Machine-learning estimates, not calculations

* 2H-WSe2, H_i-W_i complex: estimated HSE06 (remark: shallow levels aren't counted) transition level above valence band (+3/+2) 0.16 eV
* monoclinic ZrO2, Hf_Zr-Sn_Zr complex: surrogate HSE06 (remark: shallow levels aren't counted) transition level above valence band (0/-2) 4.18 eV
* zinc-blende GaAs in F-43m, Cl on the As site next to interstitial Cu: estimated HSE06 binding energy of the complex formed via Cl_As(+2) + Cu_i(+1) → Cl_As–Cu_i(+3) -0.44 eV
* monoclinic HfO2, As_O-Ti_Hf complex: ML-HSE06 (remark: shallow levels aren't counted) transition level above valence band (-2/-3) 5.67 eV
* zinc-blende GaSb in F-43m, N atom occupying a Sb site next to a Te atom occupying a Sb site: ML-estimated HSE06 binding energy in the neutral charge state 0.08 eV
* rutile GeO2, Zn_Ge substitutional defect as a nearest neighbour of Lu occupying one Ge site: surrogate HSE06 energy gain upon Lu_Ge(-1) + Zn_Ge(-1) → Lu_Ge–Zn_Ge(-2) 0.07 eV
* 4H-SiC, interstitial Cr atoms carrying total charge +3: estimated r2SCAN energy barrier for diffusion (excluding formation) 3 eV
* wurtzite GaN, Ba occupying one Ga site in the first coordination shell of As at a site normally held by N: ML-predicted HSE06 (remark: shallow levels aren't counted) 0/-1 ionization level above the VBM 1.56 eV
* silicon, nearest-neighbour pair of the Mn interstitial and one Ge atom in place of a host Si atom: ML-predicted HSE06 complex binding energy with E_F at mid-gap 0.05 eV
* diamond (C), B at a C site paired with Sc at a C site: surrogate HSE06 complex binding energy for total charge 0 2.22 eV
* bixbyite Sc2O3, Pd_i in charge state +2: estimated r2SCAN rate-limiting migration barrier 1.89 eV
* 2H-AlN, Cd in place of one Al atom paired with Ti on the Al site: ML-predicted HSE06 fixed-charge binding energy (q = -1) 0.15 eV
* bulk hexagonal BN, extra, interstitial C atom beside Ga replacing a B atom: ML-predicted HSE06 complex binding energy for total charge -1 1.09 eV
* α-Al2O3, Ba on Al's site next to Hf on Al's site: ML-HSE06 binding energy (positive if they attract) (Ba_Al(0) + Hf_Al(+1) → Ba_Al–Hf_Al(+1)) 0.58 eV
* HfZrO4 in Pc, As on O's site next to Sc on Hf's site, an ordered alloy: ML-estimated HSE06 binding energy for all-neutral constituents 2.39 eV
* α-quartz SiO2, diffusing H interstitials in charge state +1: estimated r2SCAN migration barrier 0.46 eV